Estimates for ideal, clean interfaces

formula & theory & remark & work of separation [J/m²] \\
\hline
cubic Cu$_3$VS$_4$(100) deposited on tetragonal WO$_3$(001) & ML-r²SCAN+rVV10 & - & 0.54 \\
tetragonal CuBSe$_2$(110) deposited on rhombohedral RbLaO$_2$(0001) & ML-r²SCAN+rVV10 & - & 0.28 \\
orthorhombic Nb$_3$B$_4$(001) deposited on cubic HoTl(110) & ML-r²SCAN+rVV10 & - & 3.42 \\
TaN(10-10) [P-62m] deposited on orthorhombic ZrO$_2$(210) & ML-r²SCAN+rVV10 & this method failed a lab check: work of separation & 3.16 \\
cubic FeNi$_3$(100) deposited on cubic LaBi(100) & ML-r²SCAN+rVV10 & - & 2.12 \\
hexagonal WC(11-20) deposited on tetragonal LuPO$_4$(110) & ML-r²SCAN+rVV10 & this method failed a lab check: work of separation & 1.85 \\
monoclinic Pt$_3$Si(11-1) deposited on cubic Al(111) & ML-r²SCAN+rVV10 & - & 3.74 \\
cubic Cu$_3$Au(110) deposited on W(110) [Pm-3n] & ML-r²SCAN+rVV10 & - & 4.72 \\